A fitted model's guesses for real and hypothetical materials.

the Ti(Cl) alloy at 400 K was studied in ML-r2SCAN, where its GB segregation free energy equals -0.4 eV.
the Ti(Br) alloy at 700 K was studied in ML-r2SCAN, where its GB segregation free energy equals -0.5 eV.